According to ML-r²SCAN+rVV10 with HSE06 band edges, Ni$_{3}$Sn$_{4}$(001) on a ZnAl$_{2}$Te$_{4}$(100) substrate (remark: this method failed a lab check) has a φ$_{Bn}$ of 1.37 eV.
According to ML-r²SCAN+rVV10, BaAl$_{4}$Se$_{7}$ (Pc, #7) (at 300 K) has a monoisotopic lattice thermal conductivity of 0.54 W/(m K).
According to ML-r²SCAN+D3, amorphous Ga$_{17}$Se$_{83}$ (remark: a learned potential made the glass) has an estimated band gap (tail states excluded) of 1.31 eV.
At the ML-r²SCAN, quasi-harmonic to first order level, ScFeAl$_{2}$ (Cmcm, #63) shows a r2SCAN-calculated average linear thermal expansivity at T = 300 K of 10.8 ×10⁻⁶ K⁻¹.
According to ML-r²SCAN+rVV10, Bi$_{3}$Mn$_{2}$SbOS$_{7}$ (P$\bar{1}$, #2) (remark: without LO-TO splitting) has a top zone-centre optical mode of 440 1/cm.
At the ML-r²SCAN level, amorphous SiO2/HfO2 with an oxide layer of 50% Ag and 50% Yb (remark: a learned potential made the glass; this method failed a lab check; the HfO2 is largely crystalline) shows a threshold voltage shift of -0.792 V.
At the ML-r²SCAN+rVV10 level, C16H13BrN2O4Te (P-1) shows a hole eff. mass of 6.6 m_e.
At the ML-r²SCAN level, PrGd7Sn14As2Ir16 (P4/nmm) (remark: 4f levels left out) shows an estimated band gap of 0.00 eV.